Approximate values from a learned model for materials that may not exist (not simulated directly)

With ML-r2SCAN, we obtain for Tb3MgCd2 [Cmmm] a resistivity ρ at 300 K of 66 micro-ohm cm.
Calculations on Hf7Ti2N8O3 [P-3m1, No. 164] with ML-r2SCAN yield a resistivity ρ at 300 K of 54 micro-ohm cm.
With ML-PBEsol, we obtain for Mn3Fe9Cu12Sb2Rh8 [Pmc2_1, No. 26] a resistivity ρ at 300 K of 27.0 micro-ohm cm.
Calculations on Y4Si4NiO3 [C2/m, No. 12] with ML-PBEsol yield a resistivity ρ at 300 K of 44.9 micro-ohm cm.
Calculations on YPd2Au intermetallic [C2/m, No. 12] with ML-PBEsol+SOC yield a resistivity ρ at 300 K of 13.5 micro-ohm cm.
With ML-r2SCAN, we obtain for the titanium vanadium carbide TiV2C3 [Immm, No. 71] a resistivity ρ at 300 K of 33.8 micro-ohm cm.
With ML-PBEsol, we obtain for GdCu2 [Fd-3m] a resistivity ρ at 300 K of 34.1 micro-ohm cm.
With ML-PBEsol, we obtain for the platinum arsenide PtAs3 [R-3m, No. 166] a resistivity ρ at 300 K of 26.0 micro-ohm cm.